{"compound": "Y2Co3Au9", "space_group": "I422", "method": "ML-DFT-r2SCAN", "plasma frequency [eV]": 3.10}
{"compound": "Ba3SrIn2Nb2O12", "space_group": "Pn-3m", "system": "(100) surface", "method": "ML-DFT-r2SCAN", "surface energy [J/m2]": 1.16}
{"compound": "BaZrSe3", "space_group": "Pnma", "method": "ML-r²SCAN+rVV10", "remark": "without LO-TO splitting", "top optical phonon [cm-1]": 265}
{"compound": "melt-quenched amorphous 47.8ZrO2·41.1HfO2·11.1Nb2O5", "method": "ML-r²SCAN+rVV10", "remark": "a learned potential made the glass", "density [g/cm³]": 6.75}